Estimated by a model fitted to DFT

{"compound": "HfO2", "space_group": "Pca21", "system": "nearest-neighbor pair of a Cu_i interstitial and substitutional Ta on the Hf sublattice", "method": "ML-estimated HSE06", "binding energy (positive if they attract) (Ta_Hf(+1) + Cu_i(+2) → Ta_Hf–Cu_i(+3)) [eV]": -0.13}
{"compound": "4H-SiC", "system": "nearest-neighbour pair of the Pd-on-C substitution and the C_i defect", "method": "ML-predicted HSE06", "charge-neutral pair binding energy [eV]": 2.49}